{"formula": "Zn2HgAsCl3", "sg": "Cm, No. 8", "xc": "ML-DFT (r2SCAN)", "total infrared absorption intensity [km/mol]": 1022}
{"formula": "Sc2ZrS3", "sg": "P63/mmc, No. 194", "xc": "ML-DFT (r2SCAN)", "solar absorptance at zero transmittance [%]": 38.0}
{"formula": "indium fluoride", "sg": "Pnma, No. 62", "xc": "ML-r²SCAN with spin–orbit coupling", "electronic band gap at the r2SCAN+SOC level [eV]": 4.72}
{"formula": "SrBe6ON4", "sg": "C2/c", "xc": "ML-DFT (r2SCAN)", "r²SCAN bandgap excluding SOC [eV]": 3.73}
{"formula": "YIr2GaSi", "sg": "P4/nmm", "xc": "ML-DFT (r2SCAN)", "Poisson ratio": 0.364}
{"formula": "MgS0.125Se0.625Te0.25/Al0.0625Ga0.9375As0.25Sb0.75 on GaSb(001)", "xc": "ML-HSE06 with spin–orbit coupling", "predicted band gap of the second layer [eV]": 0.460}
{"formula": "RbSnSbF6", "sg": "P3, No. 143", "xc": "ML-r²SCAN shifted to the HSE06 gap", "direct absorption onset at α = 10 μm⁻¹ [eV]": 5.66}
{"formula": "Zr2Pd2InBi", "sg": "I-42d, No. 122", "xc": "ML-r²SCAN shifted to the HSE06 gap with spin–orbit coupling", "index of refraction at 589 nm for light polarized perpendicular to the c-axis": 4.85}
{"formula": "Eu5(BO3)3Cl", "sg": "C2221, No. 20", "xc": "ML-DFT (r2SCAN)", "largest phonon frequency in the Brillouin zone [1/cm]": 1377}
{"formula": "cubic PbSe (110)/monoclinic NiPS3 (001) heterointerface", "xc": "ML-r²SCAN+rVV10 with HSE06 band edges", "conduction-band edge of the film above that of the substrate [eV]": -0.59}
{"formula": "Ba2CuGa3Sn4", "sg": "P-4m2, No. 115", "xc": "ML-DFT (r2SCAN)", "maximum Drude plasma frequency [eV]": 5.64}
{"formula": "KPbF5", "sg": "C2/c", "xc": "ML-DFT (r2SCAN)", "electron density-of-states effective mass [m₀]": 1.08}
{"formula": "Zr3Ti3Ni6Ge8Pt4", "sg": "P4mm, No. 99", "xc": "ML-DFT (r2SCAN)", "cohesive energy E_c including the spin-orbit interaction [eV/atom]": 5.27}
{"formula": "BaNi2InSn", "sg": "Amm2", "xc": "ML-DFT (r2SCAN)", "D(E_F) with spin-orbit interaction [per eV per atom]": 0.65}
{"formula": "HfPtAlGe", "sg": "P4/nmm, No. 129", "xc": "ML-DFT (r2SCAN)", "Im ε_inter at ħω = 3 eV": 15.8}
{"formula": "Ra7H12F2", "sg": "P-6, No. 174", "xc": "ML-r²SCAN shifted to the HSE06 gap", "ideal solar conversion efficiency of a 0.5 micron thick PV cell without phonon-assisted absorption [%]": 0.0}